Surrogate-model predictions

ML-predicted HSE06 run on o-HfO2 (Pca21), Mg atom occupying a Hf site paired with a Be interstitial (remark: shallow levels aren't counted) finished: ε(-2/-4) − E_V = 5.84 eV